Machine-learning estimates, not calculations

NaH(100) (Fm-3m) with a NbAs(001) (I4_1md) overlayer
functional: surrogate r2SCAN+rVV10
remark: this method failed a lab check: work of separation
work of separation: 2.15 J/m²

ZnP2(001) (P4_32_12) with a Nb3B4(001) (Immm) overlayer
functional: surrogate r2SCAN+rVV10
remark: this method failed a lab check: work of separation
work of separation: 2.09 J/m²

LaSb(100) (Fm-3m) with a Cu15Si4(100) (I-43d) overlayer
functional: surrogate r2SCAN+rVV10
work of separation: 1.67 J/m²

AlP(111)B (F-43m) with a Nb3Sn(111) (Pm-3n) overlayer
functional: surrogate r2SCAN+rVV10
remark: this method failed a lab check: work of separation
work of separation: 2.85 J/m²

TaMoN(001) (P4/nmm) with a WSi2(001) (I4/mmm) overlayer
functional: surrogate r2SCAN+rVV10
work of separation: 2.91 J/m²

ZnAs2(100) (P2_1/c) with an Al(111) (Fm-3m) overlayer
functional: surrogate r2SCAN+rVV10
remark: this method failed a lab check: work of separation
work of separation: 0.86 J/m²

AlF3(11-20) (R-3c) with a V3Sb(110) (Pm-3n) overlayer
functional: surrogate r2SCAN+rVV10
remark: this method failed a lab check: work of separation
work of separation: 1.19 J/m²

ThSe2(101) (Pnma) with a V8N(110) (P4_2/mnm) overlayer
functional: surrogate r2SCAN+rVV10
remark: this method failed a lab check: work of separation
work of separation: 2.37 J/m²

interface between CuPd(110) and B-ended TiB2(0001)
functional: surrogate r2SCAN+rVV10
remark: this method has passed no lab check, and failed one on pairs that react
work of separation: 4.22 J/m²

Ti2AlC(0001) (P6_3/mmc) with a Ti(10-11) (P6_3/mmc) overlayer
functional: surrogate r2SCAN+rVV10
work of separation: 4.2 J/m²

Ca3WO6(001) (P2_1/c) with a GaO2H(100) (Pnma) overlayer
functional: surrogate r2SCAN+rVV10
work of separation: 1.33 J/m²

RbF(100) (Fm-3m) with a Ga2Te5(101) (I4/m) overlayer
functional: surrogate r2SCAN+rVV10
work of separation: 0.21 J/m²

I4/mmm WSi2(101) on I4/mmm MoSi2(101)
functional: surrogate r2SCAN+rVV10
work of separation: 5.45 J/m²

TbN(100) (Fm-3m) with a Co(110) (Fm-3m) overlayer
functional: surrogate r2SCAN+rVV10
remark: this method failed a lab check: work of separation
work of separation: 2.57 J/m²

La2GeI2(0001) (R-3m) with a W(111) (Im-3m) overlayer
functional: surrogate r2SCAN+rVV10
remark: this method failed a lab check: work of separation
work of separation: 0.78 J/m²

P4/mmm NbRu(101) on P63/mmc AuSn(0001)
functional: surrogate r2SCAN+rVV10
work of separation: 2.81 J/m²

MoO2(100) (P4_2/mnm) with an Ag(100) (Fm-3m) overlayer
functional: surrogate r2SCAN+rVV10
work of separation: 0.89 J/m²

P4/mmm FePt(101) on C2/c SrSiO3(11-1)
functional: surrogate r2SCAN+rVV10
remark: this method failed a lab check: work of separation
work of separation: 0.77 J/m²

PbBr2(100) (Pnma) with a TbTe(100) (Fm-3m) overlayer
functional: surrogate r2SCAN+rVV10
remark: this method failed a lab check: work of separation
work of separation: 0.74 J/m²

Sc2S3(001) (Fddd) with a CeO2(110) (Fm-3m) overlayer
functional: surrogate r2SCAN+rVV10
work of separation: 1.09 J/m²

Pm-3m KMgF3(100) on P-3m1 MgO2H2(0001)
functional: surrogate r2SCAN+rVV10
work of separation: 0.38 J/m²

Ama2 Sr2GeSe4(010) on R3m GeTe(11-20)
functional: surrogate r2SCAN+rVV10
work of separation: 0.52 J/m²

FePd(001) (P4/mmm) with a TaN(100) (Fm-3m) overlayer
functional: surrogate r2SCAN+rVV10
work of separation: 3.55 J/m²

Co(100) (Fm-3m) with a Pt2Ge3(201) (Pnma) overlayer
functional: surrogate r2SCAN+rVV10
work of separation: 3.49 J/m²

I4/mcm Nb5Ge3(101) on Pm-3m ThRh3(111)
functional: surrogate r2SCAN+rVV10
work of separation: 3.94 J/m²

P-6m2 WC(10-11) on Pbcn W2C(111)
functional: surrogate r2SCAN+rVV10
work of separation: 5.17 J/m²

Nb5Ge3(101) (I4/mcm) with a ThN(111) (Fm-3m) overlayer
functional: surrogate r2SCAN+rVV10
work of separation: 3.17 J/m²

La2O3(0001) (P-3m1) with a CuBS2(110) (I-42d) overlayer
functional: surrogate r2SCAN+rVV10
work of separation: 0.83 J/m²

BaO2(001) (I4/mmm) with a LaS(100) (Fm-3m) overlayer
functional: surrogate r2SCAN+rVV10
remark: this method failed a lab check: work of separation
work of separation: 1.07 J/m²

Pnma TiB(210) on Fm-3m La(111)
functional: surrogate r2SCAN+rVV10
work of separation: 2.7 J/m²

interface between Cu(111) and B-ended ScB2(0001)
functional: surrogate r2SCAN+rVV10
remark: this method has passed no lab check, and failed one on pairs that react
work of separation: 4.21 J/m²

P6/mmm NdGa2(10-11) on Pnma Ir2Si(100)
functional: surrogate r2SCAN+rVV10
work of separation: 3.89 J/m²